Y5ScAs6(31-1) slab (C2/m, #12); ML-r2SCAN; work function: 4.0 eV
β-Al1.5In0.5O3/β-Al0.25In0.25Ga1.5O3 on β-Ga2O3(010); an ML model of a dielectric-dependent hybrid + SOC (remark: this method failed a lab check); valence band discontinuity ΔE_v (positive if higher in β-Al1.5In0.5O3): -0.2 eV
C6H5CuOS (P212121), interstitial H; ML-DD-RSH-CAM (remark: further charges may be stable); (+/0) charge transition level above the VBM: 1.0 eV
Bi2CaO4 (P4/ncc), Bi and Ca on each other's sites, charge: 0; ML-r2SCAN; close anti-site pair energy: 1.2 eV
AgRu3(213) slab (I4/mmm, #139); ML-r2SCAN; surface energy γ: 2.0 J m-2
Cu2GeS3(010)/monoclinic BiVO4(110) heterojunction, fit 3; ML-r²SCAN+rVV10 with HSE06 band edges; valence band discontinuity ΔE_v (positive if higher in Cu2GeS3): 1.9 eV
La3Ga2InO9 (P-3m1, #164); ML-r2SCAN; m_e*: 0.4 m0
Cu3Au(111)/NbN(001) interface; ML-r²SCAN+rVV10 (remark: this method failed a lab check); W_sep: 2.0 J m-2